Estimates, from a fitted model

# ML-estimated volume per atom [Å³]; ML-estimated total thermal conductivity [W/(m K)]; ML-estimated highest phonon frequency ω_max [cm⁻¹]; ML-estimated θ_D [K]
SrY2Si3S10 22 1.07 580 310
Sr2TaO4 14.4 13.6 640 413
Ag2NiSnS4 21 0.72 360 212
W0.4Mo0.6S2 17.8 77 460 287
Ba3NaEu3Ge6O20 (Ama2, No. 40) 15.1 2.54 870 344
Na3TbV2O8 14.1 2.58 910 399
Cs3MnC6N6 22 1.50 2100 185
TaMoO 13.1 21.6 500 383
H8PtC6Se4Br4 17.2 1.53 3000 163
As9In5S18 24 1.22 390 199
Ba2CoH2I3O2 25 1.06 1600 154
SmPPt (P-6m2) 19.4 10.2 280 265
IH6RuC4N2F6 13.0 1.53 3000 187
Ba2F2Cu2OSe2 19.1 1.08 440 233
Ba2SmTaS6 25 0.83 420 247
Er4H6C3I6 22 1.67 2100 180
KNaNbBiO5 15.4 1.14 810 320
Ce5Pb3Br 31 0.89 160 168
PtMn4Al8 14.6 12.8 390 477
La2Cd3As3Tl5Se13 28 0.377 240 162
MgMn6Nb4 14.7 8.0 360 399
CaZnSbH 20 2.66 1200 294
RbTm4Co2P5O22 12.7 2.35 1200 451
NaC3BrO6 (R-3, No. 148) 14.5 1.76 2000 263